MnTi3Cu4 (Immm) / ML-r²SCAN / bulk modulus 132 GPa
Pt5MgSc4 (P4/mmm, no. 123) / ML-r²SCAN / bulk modulus 143 GPa
TlAu2K (Pmma, no. 51) / ML-r²SCAN / bulk modulus 32.9 GPa
Mg5CuO6 (C2/m, no. 12) / ML-r2SCAN+U / bulk modulus 167 GPa